Predictions of a model fitted to DFT

ML-r²SCAN+U gives the (110) facet of BiMnO(VO4) [P-1] an E_vac − E_VBM of 5.65 eV. ML-r2SCAN gives Zr2RuPtSb2(110) [I-42d] an E_vac − E_VBM of 4.16 eV.